compound  theory  remark  result
CaSnO3/Ag0.5K0.5NbO3 heterojunction (substrate: K0.5Ag0.5NbO3(001))  an ML model of a dielectric-dependent hybrid + spin-orbit coupling  this method failed a lab check  valence-band edge of CaSnO3 above that of K0.5Ag0.5NbO3 -1.12 eV
CaSn0.25Ti0.75O3/KNbO3 on CaSn0.25Ti0.75O3(001)  an ML model of a dielectric-dependent hybrid + spin-orbit coupling  this method failed a lab check  valence-band edge of CaSn0.25Ti0.75O3 above that of KNbO3 -0.22 eV